Estimates, from a fitted model

Columns: ML-estimated electrical resistivity [μΩ cm]; ML-estimated atomic volume [Å³]; ML-estimated shear modulus [GPa]
LuOs3Si2 (No. 191) is 148 15.4 101
B4Ru is 49.2 7.9 173
Ba2RhSi3 is 116 26 30.2
Ni3S2Se2 (No. 12) is 109 16.0 36.8
AsSb2Zr4 is 186 21 60
PtCrO2 is 6.7 11.1 91
Fe5C6 (Cmmm) is 96 8.6 109
Ti2InC0.92N0.08 is 23.4 14.8 99
NiSbZn is 12.9 17.1 39.3
Eu2MnAs2 is 531 26 30.4
Ir16Si7Ti6 is 180 14.1 111
NRh3Sm (No. 221) is 59 14.3 73
ScAuIn (P63mc) is 44.9 20 43.9
BaCr2P2 is 113 19.6 41.4
Yb0.5Ho0.5 is 38.4 37 13.9
Cr0.6Fe2.4C2 is 130 9.0 98
FeSi4Ni9 is 66 11.1 75
Nd3In0.95Pr0.05C0.934Cl0.025 is 149 26 41.2
AuTm3 is 96 26 20.1
CuSe4Ti2 (No. 227) is 329 21 28.4
AlGe4La is 62 21 33.0
DyFe2Sb2 is 182 19.7 35.1
CeOP2Rh2 is 227 15.5 71
B4Co3 (No. 71) is 38.6 7.7 140
Pd6W is 33.3 14.6 74
GdInPt3 is 58 18.6 55
GaN3Ti4 (No. 221) is 116 11.3 127
SSbTb is 69 24 40.9
CeMgSi2 is 74 21 51
FeLiSn is 194 16.4 33.8
KNi2O2 is 101 14.2 29.3
Ni7Sb6Tb4 is 57 18.6 47.1